Compound	Symmetry	Case	Functional	Remark	Result
VTe₂ (101̄1)	P3̄m1	-	ML-r2SCAN	-	workfunction 5.07 eV
Sn₄Ge₂C₃N₆O₆	P3̄m1	neutral Va_{N} center, N-rich	ML-r2SCAN	-	defect formation enthalpy ΔH_f 3.05 eV
Cu(001)/NaF(110)	-	-	ML-r2SCAN+rVV10 with HSE06 band edges	-	n-type Schottky barrier 3.41 eV
Y₃Co₂Mn₄	C2/m	-	ML-r2SCAN	without LO-TO splitting	highest phonon wavenumber at q = 0 (without LO–TO splitting) 251 cm⁻¹
a-Cu₄₇Zr₂₈Au₁₀Si₁₅	-	-	ML-r2SCAN	a learned potential made the glass; the modulus is about 15% above a fully relaxed glass's	E 107 GPa
GaSb–In₀.₂₅Al₀.₇₅As₀.₁₂₅Sb₀.₈₇₅ heterointerface (substrate: GaSb(001))	-	-	ML-HSE06 with spin–orbit coupling	this method failed a lab check	conduction-band edge of In₀.₂₅Al₀.₇₅As₀.₁₂₅Sb₀.₈₇₅ above that of GaSb 0.46 eV
ZnO(101̄0)/Er interface	-	-	ML-r2SCAN with HSE06 band edges	this method failed a lab check; 4f levels left out	n-type Schottky barrier -0.13 eV
La5Tl2	C2/c	(100) surface	ML-RPBE	-	H adsorption energy (RPBE) -0.78 eV
Ti2BiS6	C2/m	-	ML-r2SCAN+rVV10	-	plasma frequency ω_p 1.94 eV
TaSb3S8	R-3m	-	ML-r2SCAN	-	formation energy -0.44 eV atom⁻¹
InGaP₂(001)/Ti₂Ga₃ interface	-	-	ML-r2SCAN	-	energy per unit interface area 0.40 J/m^2
Ta₅Au₄Fe	P4/mmm	-	ML-r2SCAN	-	rigidity modulus 58 GPa